ML estimates for real and hypothetical materials

an ML model of a learned potential run on amorphous S63Si20Te9As8 finished: density = 2.3 g/cm³
ML-r2SCAN run on Ca3Ti2In9 [Immm] finished: estimated band gap = 0.0 eV